Estimated by a model fitted to DFT

According to ML-predicted r2SCAN+rVV10, cubic Ir(100)/monoclinic Ga2O3(100) (remark: this method failed a lab check: work of separation) has a work of separation of 1 J/m². According to ML-predicted r2SCAN+rVV10, tetragonal NbP(101)/monoclinic Zn2V2O7(021) (remark: this method failed a lab check: work of separation) has a work of separation of 1.6 J/m². At the ML-predicted r2SCAN+rVV10 level, monoclinic Cu6Sn5(100)/cubic Sr3SnO(110) shows a work of separation of 1.4 J/m². According to ML-predicted r2SCAN+rVV10, Pb(111) on W-ended W2B(001) (CuAl2 structure) (remark: this method has passed no lab check, and failed one on pairs that react) has a work of separation of 2.6 J/m².